A fitted model's guesses:

formula  space group  system  theory  remark  result
ScPt₃/Ge(111) Schottky junction  -  -  ML-r2SCAN with HSE06 band edges  this method failed a lab check  n-type barrier height 0.63 eV
C₁₈H₁₂Br₂F₄N₂  P-1  -  ML-r2SCAN+rVV10  -  predicted band-gap energy 3.34 eV
rhombohedral Sb₂Te₂Se(0001) on a cubic BaO(100) substrate  -  -  ML-r2SCAN+rVV10 with HSE06 band edges  -  band offset VBM(Sb₂Te₂Se) − VBM(BaO) 0.33 eV
Sr₂AlAgO₄  P1  -  ML-r2SCAN, quasi-harmonic to first order  -  mean linear thermal expansion coefficient at room temperature from r2SCAN 10.8 ×10⁻⁶ K⁻¹
Mn₆NiPdAs₂  P4/mmm  -  ML-r2SCAN meta-GGA  -  plasma frequency ω_p 2.95 eV
Al2SOF2  Pmn21  -  ML-r2SCAN meta-GGA  -  rigidity modulus 65 GPa
Ag2CdSnTe4  I-42m  neutral Cd vacancy, Cd-rich  ML-r2SCAN+rVV10  -  energy of formation 1.67 eV
K₂Zr₃OCl₁₂  R-3m  -  ML-r2SCAN meta-GGA  -  high-frequency dielectric constant ε_∞ 3.02
Gd4Si3S12  P21/c  -  ML-r2SCAN and r2SCAN+rVV10  -  static k value 14.3
Mn₃Pd₁₂Ga  P4/mmm  -  ML-r2SCAN meta-GGA  -  predicted band-gap energy 0.00 eV
Ruddlesden-Popper Ba₂ZrS₄(001) on an orthorhombic MgSiN₂(010) substrate  -  -  ML-r2SCAN+rVV10 with HSE06 band edges  -  band offset VBM(Ba₂ZrS₄) − VBM(MgSiN₂) 0.37 eV
K0.5Na0.5NbO3/Ba0.5Pb0.5Hf0.75Ti0.25O3 on K0.5Na0.5NbO3(001)  -  -  an ML model of a dielectric-dependent hybrid+SOC  this method failed a lab check  band offset CBM(Ba₀.₅Pb₀.₅Hf₀.₇₅Ti₀.₂₅O₃) − CBM(K₀.₅Na₀.₅NbO₃) 1.20 eV
C₁₃H₁₅ClN₂O  P2₁  -  ML-r2SCAN+rVV10  -  hole effective mass 9.5 m_0
RbYTe₂  R-3m  -  ML-r2SCAN and r2SCAN+rVV10  -  high-frequency dielectric constant ε_∞ 5.75
Y₁₂Bi₄PRhO₃₁  P222₁  -  ML-r2SCAN meta-GGA  -  clamped-ion permittivity ε_∞ computed with the r2SCAN functional 4.83
amorphous B44Al44Si12 oxynitride with 20% N  -  -  ML-r2SCAN+rVV10  a learned potential made the glass  modulus of elasticity 105 GPa
Pb(IO3)4  P-1  -  ML-r2SCAN+rVV10, without spin-orbit coupling, over all directions  -  electron effective mass 1.21 m_0
ordered In₀.₅Al₀.₅Sb  R3m  boron atom occupying an aluminum lattice site  ML-r2SCAN+rVV10 with HSE06 band edges  further charges may be stable  acceptor ionization energy (0/-1) 1.03 eV
R-3 CaSnO3(01-12) on P-3m1 CaMg2N2(10-11)  -  -  ML-r2SCAN+rVV10  this method failed a lab check  ideal work of separation (W_sep) 1.53 J m-2
Se₃MgS₃O  R3m  -  ML-r2SCAN meta-GGA  -  formation enthalpy -0.52 eV atom⁻¹
CaGeSeO₆  P-31c  -  ML-r2SCAN meta-GGA  -  compression modulus 129 GPa
Sr₆Sb₄As₂O₂₁  I-4  -  ML-r2SCAN meta-GGA  without LO-TO splitting  top zone-centre optical mode 808 cm-1
ordered PtSn₀.₅Si₀.₅Se  P2₁  antisite platinum on the tin sublattice, optimal growth conditions for forming the defect  ML-r2SCAN with HSE06 band edges  further charges may be stable  defect formation enthalpy with the Fermi energy at midgap 2.28 eV
Zn₃Te₂S  P-31m  nitrogen atom occupying a sulfur lattice site  ML-r2SCAN+rVV10 with HSE06 band edges  further charges may be stable  acceptor ionization energy (0/-1) 0.01 eV